Machine-learning estimates, not calculations

We ran ML-predicted HSE06 on B on the Si sublattice and interstitial Be on neighbouring sites in diamond cubic Si [Fd-3m] (remark: shallow levels aren't counted) and found that its transition level above valence band (+1/0) is 0.95 eV.
We ran ML-estimated HSE06 on a complex of In occupying one Al site and N at an interstitial site at nearest-neighbour separation in wurtzite AlN (remark: shallow levels aren't counted) and found that its +1/0 level, VBM-referenced is 2.15 eV.
When Au interstitial carrying total charge +1 in bulk 2H-WSe2 is calculated with ML-estimated r2SCAN, the migration barrier is 0.78 eV.
When the Sr_Zr-W_Zr complex in monoclinic ZrO2 is calculated with ML-HSE06, the reaction energy gain for Sr_Zr(-2) + W_Zr(0) → Sr_Zr–W_Zr(-2) is 0.18 eV.
We ran estimated HSE06 on the +3 state of interstitially diffusing Ga in YF3 [Pnma] (orthorhombic) and found that its migration energy is 1.63 eV.
When the 1NN complex of Sc substituting for Al with substitutional F on the O site in α-Al2O3 is calculated with ML-estimated HSE06, the binding energy associated with F_O(+1) + Sc_Al(0) → F_O–Sc_Al(+1) is 0.18 eV.
When Sr occupying one Zn site directly beside Sc on the Zn sublattice in wurtzite ZnO [P63mc] is calculated with ML-HSE06, the binding energy (attraction positive) for Sc_Zn(+1) + Sr_Zn(0) → Sc_Zn–Sr_Zn(+1) is 0.06 eV.
We ran ML-estimated HSE06 on Zn on the Hf sublattice immediately neighbouring the Si-on-Hf substitution in HfSiO4 [I41/amd] and found that its binding energy for all-neutral constituents is 0.91 eV.
We ran estimated HSE06 on a complex of oxygen at a sulfur site and tin substituting for tungsten in 2H-WS2 and found that its complex binding energy, O_S(0) + Sn_W(-2) → O_S–Sn_W(-2) is 0.27 eV.
When the Al_Hf-B_Hf complex in monoclinic HfO2 is calculated with estimated HSE06 (remark: shallow levels aren't counted), the +1/0 charge-state transition energy above the VBM is 0.62 eV.
When lutetium on the gallium site paired with an extra, interstitial oxygen atom in β-Ga2O3 is calculated with surrogate HSE06, the binding energy (positive if they attract) (Fermi level at the conduction band's bottom) is 1.01 eV.
We ran ML-HSE06 on Na on Si's site next to interstitial C in α-quartz SiO2 and found that its binding energy for Na_Si(0) + C_i(+1) → Na_Si–C_i(+1) is 5.54 eV.